Properties predicted by machine learning (not first-principles results):

According to ML-r2SCAN+rVV10, Ca2TeS (P4/mmm) has an electron effective mass of 0.40 electron masses.
According to ML-DFT (r2SCAN), Na2SrPr4Nb2SnO15 (P-1) has an electron effective mass of 2.63 electron masses.
At the ML-DFT (r2SCAN) level, CrN2Se2 (P2/c) shows an electron effective mass of 1.26 electron masses.
At the ML-DFT (r2SCAN) level, FrNaLiCrH6 (R3m) shows an electron effective mass of 0.96 electron masses.
According to ML-r2SCAN+rVV10, CsRb4Y9In6Se19 (I4/mcm) has an electron effective mass of 0.53 electron masses.
According to ML-DFT (r2SCAN), Cs7KTh8In8O48 (Imma) has an electron effective mass of 1.60 electron masses.
At the ML-r2SCAN+rVV10 level, I8H23Cl2N3V (Cc) shows an electron effective mass of 9.8 electron masses.
According to ML-r2SCAN+rVV10, Zn4Te3H24C24I4Br12 (Pc) has an electron effective mass of 2.9 electron masses.
At the ML-r2SCAN+rVV10 level, Ca3GeO4(O2) (Pnma) shows an electron effective mass of 1.11 electron masses.
At the ML-r2SCAN+rVV10 level, Ge3Te2Se (P3m1) shows an electron effective mass of 0.206 electron masses.
At the ML-r2SCAN+rVV10 level, K17Sn2Br18F3 (P1) shows an electron effective mass of 2.71 electron masses.
At the ML-r2SCAN+rVV10 level, CsRbMoSeS2 (C2/m) shows an electron effective mass of 3.5 electron masses.
At the ML-DFT (r2SCAN) level, LiSc2Cl6 (R3) shows an electron effective mass of 6.4 electron masses.
According to ML-DFT (r2SCAN), Rb4OsO4 (I4/m) has an electron effective mass of 21.4 electron masses.
According to ML-r2SCAN+rVV10, Si4Sn7O15 (Aea2) has an electron effective mass of 1.08 electron masses.
At the ML-r2SCAN+rVV10 level, Pb28H36O2Se4Si2 (P-1) shows an electron effective mass of 0.42 electron masses.